Surrogate-model predictions

surrogate r2SCAN+rVV10 gives a film of orthorhombic ZrGe2(021) on cubic LaPd3(110) a work of separation of 2.91 J/m².
surrogate r2SCAN+rVV10 gives La(111) on YB-ended YB2(11−21) (aluminium diboride structure) (remark: this method has passed no lab check, and failed one on pairs that react) a work of separation of 2.5 J/m².
surrogate r2SCAN+rVV10 predicts that P4mm PbTiO3(100) on I41/amd ThCl4(100) has a work of separation of 0.24 J/m².
surrogate r2SCAN+rVV10 predicts that TiAl(101) bonded to zircon-structured HfSiO4(101) (remark: this method failed a lab check: a work of adhesion's change between two substrates) has a work of separation of 1.76 J/m².
surrogate r2SCAN+rVV10 gives a film of cubic Laves phase HfMo2(111) on cubic YIr2(111) a work of separation of 6.19 J/m².
surrogate r2SCAN+rVV10 gives a film of α2-Ti3Al(0001) on TaN(10-11) [P-6m2] a work of separation of 4.23 J/m².
surrogate r2SCAN+rVV10 gives Rh(111) bonded to Ga2O3(0001) (corundum type) (remark: this method failed a lab check: a work of adhesion's change between two substrates) a work of separation of 1.49 J/m².
surrogate r2SCAN+rVV10 predicts that P63/mmc Zr3Al3C5(0001) on Pnma HfSi(001) has a work of separation of 2.29 J/m².
surrogate r2SCAN+rVV10 predicts that a film of tetragonal AgTcO4(001) on orthorhombic MgTi2O5(110) has a work of separation of 0.68 J/m².
surrogate r2SCAN+rVV10 predicts that Fd-3m LaRh2(100) on P41212 MgAs4(101) (remark: this method failed a lab check: work of separation) has a work of separation of 2.48 J/m².
surrogate r2SCAN+rVV10 gives a film of cubic YPd3(111) on trigonal Pr2O2S(0001) (remark: this method failed a lab check: work of separation) a work of separation of 1.33 J/m².
surrogate r2SCAN+rVV10 gives a film of cubic TaC(100) on cubic YZn(100) a work of separation of 2.67 J/m².
surrogate r2SCAN+rVV10 predicts that Pm-3m VRh3(110) on F-43m SiC(110) (remark: this method failed a lab check: work of separation) has a work of separation of 3.81 J/m².
surrogate r2SCAN+rVV10 predicts that Sr(111) bonded to anti-anatase-structured Mo2N(101) (remark: this method has passed no lab check, and failed one on pairs that react) has a work of separation of 2.48 J/m².
surrogate r2SCAN+rVV10 gives a film of cubic TiC(100) on cubic Ti2C(100) a work of separation of 4.59 J/m².
surrogate r2SCAN+rVV10 predicts that a film of trigonal Ti6O(0001) on chalcopyrite MgGeAs2(001) (remark: this method failed a lab check: work of separation) has a work of separation of 2.84 J/m².
surrogate r2SCAN+rVV10 gives a film of hexagonal Pd2Ge(10-10) on orthorhombic perovskite NaMgF3(101) (remark: this method failed a lab check: work of separation) a work of separation of 0.54 J/m².
surrogate r2SCAN+rVV10 predicts that Pnma NiSi(011) on P63/mmc C(0001) has a work of separation of 0.35 J/m².
surrogate r2SCAN+rVV10 predicts that Mg(0001) on OsB2(110) (ruthenium diboride structure) (remark: this method has passed no lab check, and failed one on pairs that react) has a work of separation of 2.48 J/m².
surrogate r2SCAN+rVV10 gives a film of cubic HoTe(100) on tetragonal WSi2(001) a work of separation of 1.77 J/m².
surrogate r2SCAN+rVV10 gives R-3m MoB2(01-12) on Pm-3m ThRh3(111) a work of separation of 3.97 J/m².
surrogate r2SCAN+rVV10 gives Pm-3m MgAu(111) on Pm-3m TmTl(111) a work of separation of 2.24 J/m².
surrogate r2SCAN+rVV10 predicts that I4/mmm NbGa3(001) on R-3m LaCuO2(01-12) (remark: this method failed a lab check: work of separation) has a work of separation of 1.24 J/m².
surrogate r2SCAN+rVV10 predicts that Sb(0001) bonded to rutile-structured ZnF2(110) (remark: this method failed a lab check: a work of adhesion's change between two substrates) has a work of separation of 0.33 J/m².
surrogate r2SCAN+rVV10 predicts that Ca(001) bonded to rock salt-structured TaC(001) (remark: this method has passed no lab check, and failed one on pairs that react) has a work of separation of 1.52 J/m².
surrogate r2SCAN+rVV10 gives Im-3m Mo(100) on Ibam Ba2ZnSb2(010) (remark: this method failed a lab check: work of separation) a work of separation of 1.58 J/m².
surrogate r2SCAN+rVV10 predicts that a film of tetragonal MoO2(001) on hexagonal VP(10-10) has a work of separation of 1.23 J/m².
surrogate r2SCAN+rVV10 predicts that Ce(001) bonded to BN(110) (zinc blende type) (remark: this method failed its lab check) has a work of separation of 1.86 J/m².
surrogate r2SCAN+rVV10 gives a film of hexagonal ZrB2(0001) on cubic Ir(110) a work of separation of 6.51 J/m².
surrogate r2SCAN+rVV10 predicts that P63/mmc Re(10-10) on P4mm PbTiO3(210) (remark: this method failed a lab check: work of separation) has a work of separation of 2.27 J/m².
surrogate r2SCAN+rVV10 predicts that a film of cubic LaP(100) on tetragonal Y2Ge2O7(001) has a work of separation of 1.05 J/m².
surrogate r2SCAN+rVV10 predicts that Imm2 SrSi6N8(100) on P4/nmm PbBrF(001) has a work of separation of 0.58 J/m².